Machine-learning estimates, not calculations

Q: What does surrogate HSE06 give for W at a site normally held by Hf with Hf occupying one O site as its nearest neighbour in monoclinic HfO2 (P21/c) (remark: shallow levels aren't counted)?
A: The E(0/-1) − E_VBM is 4.52 eV.

Task: estimate the ML-estimated HSE06 result for the 1NN complex of the Zn_Hf substitutional defect with a single Be atom replacing Hf in Hf0.5Zr0.5O2 in hafnia's polar orthorhombic form, with Hf and Zr in alternate (001) planes (remark: shallow levels aren't counted).
Answer: thermodynamic charge transition level (-1/-2) from the valence band 1.44 eV